Values estimated by a neural network for known or invented materials:

PrRbS2 (R-3m, No. 166) was studied in ML-r²SCAN and r²SCAN+rVV10, where its ε(0) equals 11.8.
Within ML-r2SCAN, PmAl3P2O10 (P2/c) is found to have an ε(0) of 7.9.